Estimates for ideal, clean interfaces

- chalcopyrite AgAlTe2(101) covered by cubic Ca3SnO(110): ML-r2SCAN+rVV10 interfacial work of separation 1.19 J m-2
- pyrite-type PdAs2(110) covered by cubic NiAl(111): ML-r2SCAN+rVV10 interfacial work of separation 2.5 J m-2
- R3m InSe(0001) on I4/mcm KN3(100): ML-r2SCAN+rVV10 interfacial work of separation 0.22 J m-2
- hexagonal GaS(0001) covered by orthorhombic Cu2SnTe3(101): ML-r2SCAN+rVV10 (remark: this method failed a lab check: work of separation) interfacial work of separation 0.25 J m-2
- Ba(110) on NiSi2(110) (fluorite structure): ML-r2SCAN+rVV10 (remark: this method has passed no lab check, and failed one on pairs that react) interfacial work of separation 1.93 J m-2
- Pm-3m SrZrO3(100) on P3121 BaZnO2(01-12): ML-r2SCAN+rVV10 interfacial work of separation 1.71 J m-2
- bcc Cr(100) covered by orthorhombic CaTi2O4(010): ML-r2SCAN+rVV10 interfacial work of separation 2.75 J m-2
- hexagonal SrAg5(0001) covered by fcc Ag(100): ML-r2SCAN+rVV10 interfacial work of separation 2.13 J m-2
- rhombohedral B13C2(0001) covered by tetragonal PaAs2(001): ML-r2SCAN+rVV10 interfacial work of separation 2.25 J m-2
- cubic ZrB12(100) covered by monoclinic Ni3Sn4(100): ML-r2SCAN+rVV10 interfacial work of separation 3.12 J m-2
- α-Pt2Si(101) covered by tetragonal BaNb4O6(001): ML-r2SCAN+rVV10 interfacial work of separation 1.43 J m-2
- cubic LaAlO3(110) covered by fcc Cu(110): ML-r2SCAN+rVV10 (remark: this method failed a lab check: work of separation) interfacial work of separation 1.21 J m-2
- orthorhombic Ca3VN3(010) covered by layered LiNbO2(0001): ML-r2SCAN+rVV10 interfacial work of separation 1.48 J m-2
- orthorhombic MgB4(100) covered by fcc Ag(100): ML-r2SCAN+rVV10 (remark: this method failed a lab check: work of separation) interfacial work of separation 1.28 J m-2
- cubic SrS(100) covered by anti-Ruddlesden–Popper Ca4Bi2O(001): ML-r2SCAN+rVV10 interfacial work of separation 0.41 J m-2
- hexagonal Ti5Si3(10-10) covered by orthorhombic YSi(010): ML-r2SCAN+rVV10 interfacial work of separation 2.74 J m-2
- Pbcn W2C(101) on P63/mmc Zr(10-11): ML-r2SCAN+rVV10 interfacial work of separation 4.92 J m-2
- hexagonal Pt2Ge(10-10) covered by tetragonal Pd4S(100): ML-r2SCAN+rVV10 interfacial work of separation 3.28 J m-2
- cubic Mo3Ge(100) covered by hexagonal Ti5Si3(10-10): ML-r2SCAN+rVV10 interfacial work of separation 4.39 J m-2
- tetragonal TaAs(103) covered by tetragonal Co2B(101): ML-r2SCAN+rVV10 interfacial work of separation 2.77 J m-2
- cubic YPd3(111) covered by CrB-type NiB(010): ML-r2SCAN+rVV10 interfacial work of separation 2.87 J m-2
- Immm LiC(112) on Fm-3m Li2Te(111): ML-r2SCAN+rVV10 interfacial work of separation 0.61 J m-2
- cubic Co2MnGa(110) covered by hexagonal Zr5Ge3(10-10): ML-r2SCAN+rVV10 interfacial work of separation 3.82 J m-2
- hexagonal LaCu2(10-11) covered by cubic CoGa(110): ML-r2SCAN+rVV10 interfacial work of separation 2.64 J m-2
- orthorhombic In4Se3(010) covered by cubic YMg(100): ML-r2SCAN+rVV10 (remark: this method failed a lab check: work of separation) interfacial work of separation 1.89 J m-2
- Pmc21 InGaN2(010) [wurtzite (10-10)] on I4/mmm K2HgO2(110): ML-r2SCAN+rVV10 interfacial work of separation 0.86 J m-2
- I4/mcm Mo5Si3(110) on P4/mmm CoPt(101): ML-r2SCAN+rVV10 interfacial work of separation 4.07 J m-2
- Fd-3m LiGa(110) on Pm-3m Ti3AlC(100): ML-r2SCAN+rVV10 interfacial work of separation 2.13 J m-2
- Pb(111) on a Pt-terminated delafossite-type PtCoO2(0001) substrate: ML-r2SCAN+rVV10 (remark: this method has passed no lab check, and failed one on pairs that react) interfacial work of separation 3.54 J m-2
- Pm-3m TmAu(100) on Pm-3m LuPd(110): ML-r2SCAN+rVV10 interfacial work of separation 2.76 J m-2
- SiC(110) (F-43m) covered by monoclinic Ta6S(100): ML-r2SCAN+rVV10 (remark: this method failed a lab check: work of separation) interfacial work of separation 3.45 J m-2
- tetragonal Nb3Si(110) covered by hexagonal Ti5Si3(10-10): ML-r2SCAN+rVV10 interfacial work of separation 4.73 J m-2